# Estimates from a network trained on simulations

According to ML-r2SCAN+rVV10, Pnma SrHfO3(001) on P-3m1 Nd2O2Se(0001) (remark: this method failed a lab check) has an ideal work of separation of 1.76 J/m².